According to ML-r2SCAN+rVV10, a film of Pt(111) on KCl(001) (remark: this method failed a lab check) has a work of separation (WoS) of 0.50 J m⁻². At the ML-r2SCAN+rVV10 level, Ni(001) on NbC(001) (rock salt structure) (remark: this method failed a lab check) shows a work of separation (WoS) of 3.45 J m⁻². According to ML-r2SCAN+rVV10, a film of Ce(001) on tetragonal zirconia-type HfO<sub>2</sub>(101) (remark: this method failed a lab check) has a work of separation (WoS) of 1.74 J m⁻². At the ML-r2SCAN+rVV10 level, a film of Co(0001) on RuO<sub>2</sub>(110) (remark: this method failed a lab check) shows a work of separation (WoS) of 2.59 J m⁻².